Approximate values from a learned model for materials that may not exist.

formula & method & remark & result \\
\hline
β-(Al0.625Ga0.375)2O3/β-Al1.5In0.25Ga0.25O3 heterojunction (substrate: β-Al1.25In0.25Ga0.5O3(−201)) & an ML model of a dielectric-dependent hybrid + SOC & this method failed a lab check & ΔE_c (β-Al1.5In0.25Ga0.25O3 relative to β-Al1.25Ga0.75O3) -0.04 eV \\
AgTaO3/PbTiO3 on Ba0.5Ca0.5SnO3(001) & an ML model of a dielectric-dependent hybrid + SOC & this method failed a lab check & ΔE_c (PbTiO3 relative to AgTaO3) -0.32 eV \\
potassium niobate/lanthanum lutetium oxide heterojunction (substrate: KNbO3(001)) & an ML model of a dielectric-dependent hybrid + SOC & this method failed a lab check & ΔE_c (LaLuO3 relative to KNbO3) 3.95 eV \\
Sr0.5Ca0.5TiO3/sodium antimonate heterojunction (substrate: CaTiO3(001)) & an ML model of a dielectric-dependent hybrid + SOC & this method failed a lab check & ΔE_c (NaSbO3 relative to Sr0.5Ca0.5TiO3) -1.02 eV \\
YSc0.25In0.75O3/barium zirconate heterojunction (substrate: AgNbO3(001)) & an ML model of a dielectric-dependent hybrid + SOC & this method failed a lab check & ΔE_c (BaZrO3 relative to YSc0.25In0.75O3) -0.77 eV \\
potassium niobate/K0.5Ag0.5SbO3 heterojunction (substrate: La0.5Y0.5ScO3(001)) & an ML model of a dielectric-dependent hybrid + SOC & this method failed a lab check & ΔE_c (K0.5Ag0.5SbO3 relative to KNbO3) -1.32 eV \\
BaHf0.25Sn0.75O3/La0.5Bi0.5YO3 heterojunction (substrate: BaSnO3(001)) & an ML model of a dielectric-dependent hybrid + SOC & this method failed a lab check & ΔE_c (La0.5Bi0.5YO3 relative to BaHf0.25Sn0.75O3) 1.18 eV \\
β-(Al0.375Ga0.625)2O3/β-(Al0.625Ga0.375)2O3 heterojunction (substrate: β-In0.25Ga1.75O3(010)) & an ML model of a dielectric-dependent hybrid + SOC & this method failed a lab check & ΔE_c (β-Al1.25Ga0.75O3 relative to β-Al0.75Ga1.25O3) 0.49 eV \\
β-Al0.25In0.25Ga1.5O3/β-(Al0.75In0.25)2O3 heterojunction (substrate: β-Al0.25Ga1.75O3(−201)) & an ML model of a dielectric-dependent hybrid + SOC & this method failed a lab check & ΔE_c (β-Al1.5In0.5O3 relative to β-Al0.25In0.25Ga1.5O3) 0.88 eV \\
β-Al0.5In0.5GaO3/β-(In0.125Ga0.875)2O3 heterojunction (substrate: β-Al1.5Ga0.5O3(−201)) & an ML model of a dielectric-dependent hybrid + SOC & this method failed a lab check & ΔE_c (β-In0.25Ga1.75O3 relative to β-Al0.5In0.5GaO3) -0.08 eV \\
β-(In0.125Ga0.875)2O3/β-(Al0.375Ga0.625)2O3 heterojunction (substrate: β-Al0.75In0.5Ga0.75O3(010)) & an ML model of a dielectric-dependent hybrid + SOC & this method failed a lab check & ΔE_c (β-Al0.75Ga1.25O3 relative to β-In0.25Ga1.75O3) 0.91 eV \\
KSbO3/Ba0.5Pb0.5TiO3 on GdScO3(001) & an ML model of a dielectric-dependent hybrid + SOC & this method failed a lab check & ΔE_c (Ba0.5Pb0.5TiO3 relative to KSbO3) 2.30 eV \\